Surrogate-model predictions

At the ML-estimated r²SCAN+rVV10 level, rhombohedral SrZrN2 (10-14) with a scheelite-type ZrGeO4 (001) overlayer shows a work of separation of 1.88 J/m².
At the ML-estimated r²SCAN+rVV10 level, hexagonal Sr (10-11) with a tetragonal MnGa (001) overlayer shows a work of separation of 1.97 J/m².